Properties predicted by machine learning (not calculations)

When Tl(0001) in contact with MoO<sub>2</sub>(010) is calculated with ML-r²SCAN+rVV10 (remark: this method failed a lab check), the work of separation is 0.64 J/m². We ran ML-r²SCAN+rVV10 on Cu3Au(111) on BN(110) (zinc blende structure) (remark: this method failed a lab check) and found that its work of separation is 0.97 J/m². We ran ML-r²SCAN+rVV10 on Au(001) in contact with B-terminated ScB<sub>2</sub>(0001) (remark: this method failed a lab check) and found that its work of separation is 3.06 J/m². When Co(0001) in contact with YVO<sub>4</sub>(110) is calculated with ML-r²SCAN+rVV10 (remark: this method failed a lab check), the work of separation is 1.04 J/m². We ran ML-r²SCAN+rVV10 on In(101) in contact with Si-terminated Mo<sub>3</sub>Si(110) (remark: this method failed a lab check) and found that its work of separation is 1.88 J/m². We ran ML-r²SCAN+rVV10 on TiN(001) in contact with CaMoO<sub>4</sub>(001) (remark: this method failed a lab check) and found that its work of separation is 0.91 J/m². We ran ML-r²SCAN+rVV10 on Na(110) in contact with ZrSiO<sub>4</sub>(100) (remark: this method failed a lab check) and found that its work of separation is 0.70 J/m². When Na(110) in contact with Si-terminated W<sub>5</sub>Si<sub>3</sub>(110) is calculated with ML-r²SCAN+rVV10 (remark: this method failed a lab check), the work of separation is 1.39 J/m². We ran ML-r²SCAN+rVV10 on K(110) on Mo2C(111) (ζ-Fe2N structure) (remark: this method failed a lab check) and found that its work of separation is 1.15 J/m². When Ir(111) in contact with CaF<sub>2</sub>(111) is calculated with ML-r²SCAN+rVV10 (remark: this method failed a lab check), the work of separation is 0.51 J/m². We ran ML-r²SCAN+rVV10 on Be(0001) in contact with Al-terminated V<sub>2</sub>AlC(0001) (remark: this method failed a lab check) and found that its work of separation is 2.81 J/m². We ran ML-r²SCAN+rVV10 on Nb(110) in contact with rock salt-structured TaN(001) (remark: this method failed a lab check) and found that its work of separation is 3.50 J/m².